Estimates only: a machine-learned model predicted what each named method would give, and no value below is a calculation or measurement. Some random noise has been added.

Evaluating the total binding energy (energy released on assembling the neutral cluster from isolated neutral defects) for a vacancy decorated with one As and two Zn on adjacent substitutional sites in diamond cubic Si (Fd$\bar{3}$m) with estimated DFT-HSE06 gives about 5.5 eV.
The value we adopt for the estimated r2SCAN+rVV10 relaxed work of adhesion of a film of Au(001) on PtCoO$_{2}$(01$\bar{1}$2) with F impurities at 1.0e15 cm⁻² at the interface (remark: this method has passed no lab check, and failed one on pairs that react) is 1.8 J/m^2.
Our estimated DFT-HSE06 estimate of the attachment energy (one extra neutral interstitial joining a neutral cluster, positive if bound) for a single Nb interstitial added to the Mg4V complex in germanium is 2.3 eV.
In estimated DFT-HSE06, the stepwise interstitial binding energy associated with a single O interstitial attached to a single BeV defect in diamond-cubic Ge (Fd-3m) (remark: all defects neutral) is 2.8 eV.
The estimated DFT-HSE06 value of the binding energy of the complex for neutral pair from neutral constituents (energy released on pairing) for Ag in an interstitial position neighboring Mn in an interstitial position in cubic CdTe is 0.98 eV.
The estimated DFT-HSE06 number for the pairing energy (neutral pair from neutral constituents, energy cost of separating the pair) of the B–Ni complex (B(i)–Ni(Ga)) in zinc blende GaSb is 1.75 eV.
For the Sc–Y complex (Sc_Hf–Y_Hf) in m-HfO2, we find the estimated DFT-HSE06 binding energy Eb for neutral pair from neutral constituents (positive if bound) to be 0.2 eV.
For the relaxed interfacial work of separation of the In(101)/NaF(001) interface with 2.6 atoms/nm² of H (remark: this method failed a lab check: a work of adhesion's change between two substrates), estimated r2SCAN+rVV10 yields 0.2 J/m^2.
Evaluating the interfacial segregation energy for the B-on-Si substitution in the interfacial region of HfGe/Si(110) (remark: an idealized interface) with estimated DFT-r2SCAN gives -1.8 eV.
Estimated DFT-HSE06 | the $\mathrm{Be_{Ti}}$-$\mathrm{V_{O}}$ associate in anatase (O$_2$Ti) | binding energy of the complex (positive means attraction) for neutral pair from neutral constituents | 3.9 eV
The binding energy (positive if they attract) (between neutral defects) for a Bi–S defect pair (Bi_W–S_Se) in 2H-WSe₂, according to estimated DFT-HSE06, is 0.3 eV.
Using estimated DFT-HSE06, we find that the binding energy (positive if they attract) (between neutral defects) for a silver–vacancy defect pair (Ag_i–V_O) in zinc oxide is about 2.0 eV.
The estimated DFT-HSE06 data give the interstitial detachment energy (cost of moving the added interstitial far from the cluster, all species neutral) for interstitial Hf attached to a monovacancy with three In substituted in its first shell in diamond cubic Si (Fd-3m) as 1.8 eV.
The predicted relaxed work of separation (impurity left on the energetically preferred surface) for an interface holding a sheet density of 8.0e14 Cl atoms per cm² between Rh(111) and β-gallia-type Ga$_{2}$O$_{3}$(010) (remark: this method failed a lab check: a work of adhesion's change between two substrates), using estimated r2SCAN+rVV10, is 0.50 J/m^2.
At the estimated DFT-r2SCAN level, the segregation energy (final minus initial energy as the dopant leaves the semiconductor interior for the best interface site) for a single B atom replacing Ge at the junction of LaSi$_{2}$ and Ge(001) (remark: an idealized interface) is about -0.6 eV.
